Calculated results with some random noise added

monoclinic HfO₂ (P2₁/c, no. 14), Nᵢ-Nᵢ by approximate HSE06 (remark: N_i can rearrange into a lower defect) → pair binding energy ((Nᵢ–Nᵢ)¹⁻ from Nᵢ¹⁻ + Nᵢ⁰, positive means attraction) 1.95 eV